Estimates, from a fitted model

Each compound, then its ML-estimated direct gap [eV]
Cd0.87Be0.13Te, 1.8
IrSi3Sb3, 1.1
PrCr3HgS7, 1.4
NaGeAs, 1.1
K2NiC2, 2.0
cubic Cs2AgBiBr2.79I3.21 (Fm-3m), 2.2
TlBr3, 2.3
Na3Sb7, 0.78
KPrGeS4, 3.3
NbAgS3, 0.78
SrAsCuS3, 2.3
Zn0.5Ba0.5S, 3.3
orthorhombic Rb3PdBr5 (Pbca), 2.5
Cu0.73Au0.27Bi5S8, 0.9
Te4NiAl2, 0.9
Ba3N2, 0.9
K2PtN2, 1.7
(CLi3NLi3)3Ge2Cl9, 4.1
Ag2ZrS3, 1.8
Mn4SiSb4, 1.0
Ge2Te3, 1.0
CsAl5S8, 4.2
K3TaSe4, 2.8
monoclinic Rb2TiO3 (C2/c), 5.0
YSn6N9, 2.2
Eu3Ag2Ti2Se8, 1.1
Sn0.79In0.21S, 1.5
(CH3NH3)3Bi2Cl9, 3.9
K3Bi2Cl9, 4.0
K3SnS3, 3.1
Cs3CeBr6, 3.0
Ta0.6Hf0.5N0.4O1.5, 1.7